FeCl4 (P21/c), at 300 K
functional: ML-r2SCAN+U+rVV10
isotopically pure lattice thermal conductivity: 0.67 W/(m K)

Ir3Cu4Ge4 (Immm, no. 71)
functional: ML-DFT (r2SCAN)
phonon-limited resistivity at 300 K: 29.5 μΩ cm

Cs2KNpCl6 (R-3m)
functional: ML-DD-r2SCANH with spin-orbit coupling
predicted band gap: 5.34 eV

FePt (001)/CaGa2As2 (11-20) contact
functional: ML-r2SCAN+rVV10 with HSE06 band edges
remark: this method failed a lab check
electron barrier: 0.75 eV

crystalline Hf3Pd on amorphous ZrO2 with 7 O/nm² between them
functional: ML-DFT (r2SCAN)
remark: a learned potential made the glass; this method failed a lab check
effective work function: 3.52 eV

Zr3Co2Y3(10-10) surface (P-62m, no. 189)
functional: ML-DFT (r2SCAN)
surface energy: 1.25 J/m²

P14H16O3 (P21/m, no. 11)
functional: ML-hybrid DFT (HSE06)
predicted band gap: 3.88 eV

amorphous Fe–Ge–B–Te (63 at.% Fe, 9 at.% Ge, 15 at.% B and 13 at.% Te)
functional: ML-DFT (r2SCAN)
remark: a learned potential made the glass
formation energy: 0.10 eV/atom

monolayer SnSe on HfSiS
functional: ML-r2SCAN+rVV10
unrelaxed work of separation: 0.38 J/m²

Ni2PdNpO8 (Cmmm, no. 65)
functional: ML-r2SCAN+U
bulk modulus: 172 GPa

amorphous Ge29Ga12Te59
functional: ML-r2SCAN+D3
remark: a learned potential made the glass
predicted gap without tail states: 0.99 eV

Pm-3m SrHg(100) on P212121 BaGeO3(001)
functional: ML-r2SCAN+rVV10
remark: this method failed a lab check
work of separation: 0.64 J/m²